Surrogate-model predictions

ML-predicted r²SCAN+rVV10 predicts that Pm-3m ErMg (111)/Pa-3 MgSe2 (100) (remark: this method failed a lab check: work of separation) has a work of separation of 3.43 J/m^2.

ML-predicted r²SCAN+rVV10 gives Fm-3m Co2MnGe(100) on I4/mcm CuAl2(101) a work of separation of 4.13 J/m^2.

ML-predicted r²SCAN+rVV10 predicts that I4/mcm BaTe2 (101)/Fm-3m BaTe (100) has a work of separation of 0.47 J/m^2.

ML-predicted r²SCAN+rVV10 predicts that I4/mcm Ta2B (211)/Pm-3m BaSnO3 (100) (remark: this method failed a lab check: work of separation) has a work of separation of 3.04 J/m^2.

ML-predicted r²SCAN+rVV10 predicts that Cmcm YSi(010) on P63mc MgTe(10-10) (remark: this method failed a lab check: work of separation) has a work of separation of 1 J/m^2.

ML-predicted r²SCAN+rVV10 predicts that I41md TaAs (001)/Cmcm Zr3AlN (021) has a work of separation of 4.25 J/m^2.

ML-predicted r²SCAN+rVV10 predicts that Cmcm HfGe2 (010)/Imm2 Cu2SnTe3 (101) has a work of separation of 1.4 J/m^2.

ML-predicted r²SCAN+rVV10 gives Cmc21 Zn2PN3 (100)/Pbca HfO2 (011) a work of separation of 1.6 J/m^2.

ML-predicted r²SCAN+rVV10 gives P63/mmc Ta2AlC (0001)/Fddd SrN6 (011) (remark: this method failed a lab check: work of separation) a work of separation of 2.02 J/m^2.

ML-predicted r²SCAN+rVV10 gives I4/mmm ZrH2 (112)/I-42d SiO2 (001) (remark: this method failed a lab check: work of separation) a work of separation of 2.26 J/m^2.

ML-predicted r²SCAN+rVV10 gives P63/mmc Ta3AlC2 (0001)/C2/m NbAs2 (10-1) a work of separation of 3.15 J/m^2.

ML-predicted r²SCAN+rVV10 gives Fm-3m NaI (100)/Fm-3m NaBr (110) a work of separation of 0.21 J/m^2.

ML-predicted r²SCAN+rVV10 gives P4/nmm LaOF (101)/R-3m Bi2Se3 (0001) a work of separation of 0.38 J/m^2.

ML-predicted r²SCAN+rVV10 predicts that Fd-3m Bi2Ir2O7 (110)/Fm-3m Cu (100) has a work of separation of 1.86 J/m^2.

ML-predicted r²SCAN+rVV10 predicts that Pnma MoGe2(101) on I-42m Zr3GeO8(001) (remark: this method failed a lab check: work of separation) has a work of separation of 1.32 J/m^2.

ML-predicted r²SCAN+rVV10 predicts that R-3m ScAlCO(01-12) on I-42d SiO2(001) has a work of separation of 1.49 J/m^2.

ML-predicted r²SCAN+rVV10 predicts that P-3m1 TiTe2 (0001)/Cmcm Nb2B3 (010) has a work of separation of 1.92 J/m^2.

ML-predicted r²SCAN+rVV10 gives R-3m B13C2 (01-12)/Im-3m Ta (110) a work of separation of 5.08 J/m^2.

ML-predicted r²SCAN+rVV10 predicts that F-43m InP(111)B on Fm-3m GeTe(111) has a work of separation of 1.07 J/m^2.

ML-predicted r²SCAN+rVV10 gives Fm-3m NiSi2 (111)/Cmcm CrB (111) a work of separation of 2.94 J/m^2.

ML-predicted r²SCAN+rVV10 gives Li(110) on YTaO4(−111) (M′-fergusonite structure) (remark: this method failed a lab check: a work of adhesion's change between two substrates) a work of separation of 1.2 J/m^2.

ML-predicted r²SCAN+rVV10 gives R-3c Ti2O3(0001) on Fm-3m KCl(100) (remark: this method failed a lab check: work of separation) a work of separation of 0.7 J/m^2.

ML-predicted r²SCAN+rVV10 gives P4/mmm TiAl (110)/Cmcm YSi (111) a work of separation of 2.27 J/m^2.

ML-predicted r²SCAN+rVV10 predicts that P-3m1 Ta2C (0001)/P6/mmm TiB2 (10-11) has a work of separation of 5.01 J/m^2.